These calculated values have been blurred a little, so none is exact

{"formula": "AlAs", "sg": "F-43m", "case": "migration of interstitial Si, zinc-blende, charge 0", "xc": "approximate r2SCAN", "remark": "At the highest saddle the closed shell isn't the lowest electronic state; If the spin changes on the way, to 2 unpaired electrons, the barrier in r2SCAN could be as low as 0.52 eV", "migration barrier (in all three dimensions) [eV]": 1.06}
{"formula": "Y3Al5O12", "sg": "Ia-3d", "case": "interstitial Ni diffusion, garnet, charge +2, unpaired electrons: 2", "xc": "approximate HSE06", "hopping barrier for long-range diffusion (in all three dimensions) [eV]": 0.95}